Estimated by a model fitted to DFT

Crystal	Space group	System	Functional	Remark	Result
cubic In2O3	-	Be-In pair (Be_i–In_O)	estimated HSE06	shallow levels aren't counted	transition level above valence band (+7/+5) 0.77 eV
α-quartz SiO2	P3221	Ga on Si's site next to P on O's site	estimated HSE06	shallow levels aren't counted	transition level above valence band (-1/-2) 5.49 eV
monoclinic ZrO2	P21/c	Sr on Zr's site next to interstitial C	ML-estimated HSE06	shallow levels aren't counted	transition level above valence band (-1/-2) 3.48 eV
HfO2	Pca21	As on Hf's site next to C on Hf's site	ML-estimated HSE06	shallow levels aren't counted	transition level above valence band (-3/-5) 5.02 eV
4H-SiC	P63mc	K on C's site next to O on C's site	surrogate HSE06	shallow levels aren't counted	transition level above valence band (0/-1) 1.76 eV
β-Ga2O3	C2/m	Nb on Ga's site next to Ti on Ga's site	ML-HSE06	shallow levels aren't counted	transition level above valence band (+1/0) 3.71 eV